Approximate values from a learned model for possibly hypothetical materials

Within ML-r²SCAN+rVV10 with HSE06 band edges, monolayer PtS2 on Cu(100) (remark: this method failed a lab check) is found to have an n-type barrier height of 1.03 eV.
Within ML-r²SCAN+rVV10 with HSE06 band edges, monolayer MoSi2N4 on Ti2CCl2 (remark: this method failed a lab check) is found to have an n-type barrier height of 1.36 eV.
ML GeS on a V(110) electrode was studied in ML-r²SCAN+rVV10 with HSE06 band edges (remark: this method failed a lab check), where its n-type barrier height equals 1.19 eV.
ML α-In2Se3 (octahedral In down) on an Os(0001) electrode was studied in ML-r²SCAN+rVV10 with HSE06 band edges (remark: this method failed a lab check), where its n-type barrier height equals -0.21 eV.
Within ML-r²SCAN+rVV10 with HSE06 band edges, ML WS2 on a NbS2 electrode (remark: this method failed a lab check) is found to have an n-type barrier height of 1.98 eV.
Within ML-r²SCAN+rVV10 with HSE06 band edges, ML SnS on a Ta2Se electrode (remark: this method failed a lab check) is found to have an n-type barrier height of 0.86 eV.
Within ML-r²SCAN+rVV10 with HSE06 band edges, ML GeSe on a ZrSiTe electrode (remark: this method failed a lab check) is found to have an n-type barrier height of 1.57 eV.
ML ZrS2 on a VN(100) electrode was studied in ML-r²SCAN+rVV10 with HSE06 band edges (remark: this method failed a lab check), where its n-type barrier height equals 0.31 eV.
monolayer GaSe on CoSi2(110) was studied in ML-r²SCAN+rVV10 with HSE06 band edges (remark: this method failed a lab check), where its n-type barrier height equals 0.96 eV.
Within ML-r²SCAN+rVV10 with HSE06 band edges, monolayer h-BN on VN(100) (remark: this method failed a lab check) is found to have an n-type barrier height of 2.41 eV.
ML WSe2 on a RhTe2 electrode was studied in ML-r²SCAN+rVV10 with HSE06 band edges (remark: this method failed a lab check), where its n-type barrier height equals 1.26 eV.
ML WS2 on a MoSi2(110) electrode was studied in ML-r²SCAN+rVV10 with HSE06 band edges (remark: this method failed a lab check), where its n-type barrier height equals 0.47 eV.
Within ML-r²SCAN+rVV10 with HSE06 band edges, monolayer WSe2 on Pt(110) (remark: this method failed a lab check) is found to have an n-type barrier height of 1.02 eV.
Within ML-r²SCAN+rVV10 with HSE06 band edges, ML PtTe2 on a TiTe2 electrode (remark: this method failed a lab check) is found to have an n-type barrier height of 0.84 eV.
monolayer phosphorene on In(101) was studied in ML-r²SCAN+rVV10 with HSE06 band edges (remark: this method failed a lab check), where its n-type barrier height equals 0.33 eV.
Within ML-r²SCAN+rVV10 with HSE06 band edges, ML InSe on a 1T-TaSe2 electrode (remark: this method failed a lab check) is found to have an n-type barrier height of 0.84 eV.
ML MoSi2N4 on a TiSe2 electrode was studied in ML-r²SCAN+rVV10 with HSE06 band edges (remark: this method failed a lab check), where its n-type barrier height equals 1.79 eV.
Within ML-r²SCAN+rVV10 with HSE06 band edges, ML InSe on an IrTe2 electrode (remark: this method failed a lab check) is found to have an n-type barrier height of 0.84 eV.
monolayer WSi2N4 on RuAl(110) was studied in ML-r²SCAN+rVV10 with HSE06 band edges (remark: this method failed a lab check), where its n-type barrier height equals 1.25 eV.
Within ML-r²SCAN+rVV10 with HSE06 band edges, ML SnSe2 on a TaC(100) electrode (remark: this method failed a lab check) is found to have an n-type barrier height of 0.02 eV.
Within ML-r²SCAN+rVV10 with HSE06 band edges, ML WS2 on a Nb2CS2 electrode (remark: this method failed a lab check) is found to have an n-type barrier height of 1.76 eV.
Within ML-r²SCAN+rVV10 with HSE06 band edges, ML GeSe on a NiSi2(110) electrode (remark: this method failed a lab check) is found to have an n-type barrier height of 1.09 eV.
ML GaS on a TaC(100) electrode was studied in ML-r²SCAN+rVV10 with HSE06 band edges (remark: this method failed a lab check), where its n-type barrier height equals 0.30 eV.
Within ML-r²SCAN+rVV10 with HSE06 band edges, ML WSSe (S side down) on an Al(111) electrode (remark: this method failed a lab check) is found to have an n-type barrier height of 0.38 eV.